| formula | space group | theory | visible light transmission (VLT) through a 10 nm film [%] |
|---|---|---|---|
| La1 Pt9 Sn2 | P4/mmm, #123 | ML-r2SCAN | 13.4 |
| Ba6 Ir4 La1 Sn3 Zr1 | Pm, #6 | ML-r2SCAN | 33.2 |
| ordered LaNi2Ge0.5Si1.5 | P-4m2, #115 | ML-r2SCAN | 34.6 |
| ordered BaSr0.4Ca0.6PdRh | P4mm, #99 | ML-r2SCAN | 34.0 |
| Ga3 Pd1 Ta2 | P6_3/mmc, #194 | ML-r2SCAN | 22.7 |
| Mg2Pt3Fe2 | C2/m | ML-r2SCAN | 22.8 |
| NbCoNiS | F-43m | ML-r2SCAN | 19.6 |
| Fe4 Nb1 Rh1 | F-43m, #216 | ML-r2SCAN | 15.7 |
| Hf1 Ni1 Zn11 | C2/m, #12 | ML-r2SCAN | 20.8 |
| Ag2 Fe1 Ir5 | I4/mmm, #139 | ML-r2SCAN | 11.3 |
| NiAu2In2 | Pmmn | ML-r2SCAN | 26.9 |
| TeSrGa2Al2 | P-3m1 | ML-r2SCAN | 21.2 |
| Au1 Ga1 Mn2 Zr12 | Pm-3, #200 | ML-r2SCAN | 20.3 |
| Ti4C3 | Cmmm | ML-r2SCAN | 26.8 |
| ZrTa6V3As2P4 | P3m1 | ML-r2SCAN | 21.5 |
| Ag18 La10 Mg27 Sr5 | R-3m, #166 | ML-r2SCAN | 35.0 |
| Sn5 V1 | Cmmm, #65 | ML-r2SCAN | 11.3 |
| Co1 Cu1 Ga2 Pb4 | P4/mmm, #123 | ML-r2SCAN | 14.9 |
| Sr2PdAu3Al4 | P-4m2 | ML-r2SCAN | 31.8 |
| CsW3S3 | P63/m | ML-r2SCAN | 51.8 |
| In5 Mg1 Ni2 | Immm, #71 | ML-r2SCAN | 20.0 |
| Ba3 Co3 Pt11 | R-3m, #166 | ML-r2SCAN | 21.7 |
| HfTiAl | P4/mmm | ML-r2SCAN | 21.1 |
| Al6 V1 Zr1 | P4/mmm, #123 | ML-r2SCAN | 17.2 |